Estimates, from a fitted model

We study Mg2Si0.96Ge0.04O4, whose ML-estimated refractive index is 1.67.
We study Pt3Si2, whose ML-estimated elastic constant C12 is 164 GPa.
We study SnHgCs2S4, whose ML-estimated energy gap is 2.74 electron volts.
We study MgPdHo, whose ML-estimated average volume per atom is 22 Å³.
We study Mn2K2O3, whose ML-estimated energy gap is 4.92 electron volts.
We study Ag2S0.89Se0.11, whose ML-estimated energy gap is 1.06 electron volts.
We study BiBeNa, whose ML-estimated total thermal conductivity is 3.1 W/(m K).
We study SmBP2O8, whose ML-estimated energy gap is 7.90 electron volts.
We study In0.7Au0.3Se, whose ML-estimated energy gap is 1.06 electron volts.
We study LaPS4 (I4_1/acd, tetragonal), whose ML-estimated energy gap is 3.69 electron volts.
We study TaC12, whose ML-estimated elastic constant C44 is 56 GPa.
We study Li0.471Na1.413Ni0.0384O, whose ML-estimated bulk modulus is 64 GPa.
We study Ag2PdSe2, whose ML-estimated static dielectric constant ε_s is 19.
We study Bi2Zn3, whose ML-estimated formation enthalpy is 0.02 eV/atom.
We study Li2.29ScSi0.71, whose ML-estimated formation enthalpy is -0.46 eV/atom.
We study SeH3CO6, whose ML-estimated static dielectric constant ε_s is 4.7.